# Values estimated by a neural network for real and hypothetical materials (not simulated directly)

Calculations on NaSr2RuF6 (space group P21/c) with ML-r²SCAN yield a second-order elastic constant C66 of 29 GPa.
Calculations on Y3Ni2Ge4 (space group C2/m, no. 12) with ML-r²SCAN yield a second-order elastic constant C66 of 73 GPa.
With ML-r²SCAN+rVV10, we obtain for C12H30O24Gd2 (space group P-1, no. 2) a second-order elastic constant C66 of 13 GPa.
With ML-r²SCAN, we obtain for Sc2Ni3AlGe4 (space group P-4m2, no. 115) a second-order elastic constant C66 of 53 GPa.
Calculations on MnV2Pb2BrO7 (space group P1, no. 1) with ML-r²SCAN+U yield a second-order elastic constant C66 of 21 GPa.
With ML-r²SCAN, we obtain for TiTaSi (space group I4/mmm, no. 139) a second-order elastic constant C66 of 166 GPa.
With ML-r²SCAN, we obtain for Gd4Sc9Si6Sn2Rh6 (space group I4/m, no. 87) a second-order elastic constant C66 of 59 GPa.
With ML-r²SCAN, we obtain for NbTaRu (space group Cm) a second-order elastic constant C66 of 91 GPa.
Calculations on La2CrN3 (space group Immm, no. 71) with ML-r²SCAN yield a second-order elastic constant C66 of 79 GPa.
Calculations on Zr5Zn4Ga (space group P2/c, no. 13) with ML-r²SCAN yield a second-order elastic constant C66 of 55 GPa.
With ML-r²SCAN, we obtain for Sr2CoMgGe4 (space group Amm2, no. 38) a second-order elastic constant C66 of 38 GPa.
Calculations on ordered Cd1.5Mg1.5O4 (space group Cm, no. 8) with ML-r²SCAN+U yield a second-order elastic constant C66 of 39 GPa.
With ML-r²SCAN, we obtain for Mn2Al3Si2 (space group Cm, no. 8) a second-order elastic constant C66 of 102 GPa.
With ML-r²SCAN, we obtain for Y2Cr3Si4 (space group P4_12_12, no. 92) a second-order elastic constant C66 of 91 GPa.
With ML-r²SCAN, we obtain for Y2SnRuSi2 (space group P-4m2, no. 115) a second-order elastic constant C66 of 82 GPa.
With ML-r²SCAN, we obtain for AgV3S8 (space group P2_1/m, no. 11) a second-order elastic constant C66 of 25 GPa.
Calculations on CaRuF6 (space group P-1, no. 2) with ML-r²SCAN yield a second-order elastic constant C66 of 16 GPa.
Calculations on Ag2CuNbTe4 (space group P-42m) with ML-r²SCAN+rVV10 and r²SCAN yield a second-order elastic constant C66 of 15 GPa.
Calculations on Ca2Mg4Zn3 (space group C2/m, no. 12) with ML-r²SCAN yield a second-order elastic constant C66 of 30 GPa.
With ML-r²SCAN, we obtain for W3InB3 (space group Cmcm, no. 63) a second-order elastic constant C66 of 153 GPa.
With ML-r²SCAN, we obtain for Zn6Sn3P8 (space group P-4m2) a second-order elastic constant C66 of 31 GPa.
With ML-r²SCAN, we obtain for ordered GdAs0.25P0.75 (space group Imm2, no. 44) a second-order elastic constant C66 of 52 GPa.
Calculations on YAl4Zn6NiAg10 (space group P1, no. 1) with ML-r²SCAN yield a second-order elastic constant C66 of 40 GPa.
Calculations on Sc3AgIn2 (space group P4/mmm, no. 123) with ML-r²SCAN yield a second-order elastic constant C66 of 52 GPa.
Calculations on YIrPd (space group Imma) with ML-r²SCAN yield a second-order elastic constant C66 of 51 GPa.
Calculations on ZnIn12FeGe2Sb7P9 (space group P-1, no. 2) with ML-r²SCAN yield a second-order elastic constant C66 of 32 GPa.
Calculations on Ag4LaAl3 (space group I4/mmm, no. 139) with ML-r²SCAN yield a second-order elastic constant C66 of 28 GPa.
Calculations on RhAu2Ca6 (space group C2/m) with ML-r²SCAN yield a second-order elastic constant C66 of 18 GPa.
Calculations on PCl4H (space group I-4) with ML-r²SCAN+rVV10 yield a second-order elastic constant C66 of 4 GPa.
With ML-r²SCAN, we obtain for TiPtAu (space group P4/nmm, no. 129) a second-order elastic constant C66 of 124 GPa.
With ML-r²SCAN, we obtain for Mg3CuIrRh7 (space group P21) a second-order elastic constant C66 of 86 GPa.
Calculations on Mo5Al22 (space group Fdd2, no. 43) with ML-r²SCAN yield a second-order elastic constant C66 of 97 GPa.